Formula & Symmetry & Functional & Remark & Result \\
\hline
CaCd2F6 & Immm & ML-DFT (r2SCAN) & - & electronic permittivity by r2SCAN 2.47 \\
tetragonal Nb4N5(100) on a hexagonal BaAg5(0001) substrate & - & ML-r2SCAN+rVV10 & this method failed a lab check & work of separation 1.63 J/m² \\